At the ML-r²SCAN, quasi-harmonic to first order level, LiSbO2 in I-42d, #122 shows a direction-averaged linear expansion coefficient αL(300 K) computed with the r2SCAN functional of 15.1 10⁻⁶/K.
At the ML-r²SCAN, quasi-harmonic to first order level, PrMoN2 in Pnma shows a direction-averaged linear expansion coefficient αL(300 K) computed with the r2SCAN functional of 6.8 10⁻⁶/K.
According to ML-r²SCAN, quasi-harmonic to first order, Fe5Co24 in I-43m, #217 has a direction-averaged linear expansion coefficient αL(300 K) computed with the r2SCAN functional of 11.7 10⁻⁶/K.
According to ML-r²SCAN+rVV10, MgSe in P63mc, #186 has an αV/3 at 300 K of 5.2 10⁻⁶/K.
At the ML-r²SCAN, quasi-harmonic to first order level, Y4V2CrGe in R-3m shows a direction-averaged linear expansion coefficient αL(300 K) computed with the r2SCAN functional of 11.7 10⁻⁶/K.
According to ML-r²SCAN, quasi-harmonic to first order, AsO in P-62m, #189 has a direction-averaged linear expansion coefficient αL(300 K) computed with the r2SCAN functional of 20.3 10⁻⁶/K.
According to ML-r²SCAN, quasi-harmonic to first order, Na10Li4SnGe2Pb2 in P-3m1, #164 has a direction-averaged linear expansion coefficient αL(300 K) computed with the r2SCAN functional of 33.9 10⁻⁶/K.
According to ML-r²SCAN+rVV10, quasi-harmonic to first order, BaCuSn3 in I4mm, #107 has a direction-averaged linear expansion coefficient αL(300 K) computed with the r2SCAN functional of 16.3 10⁻⁶/K.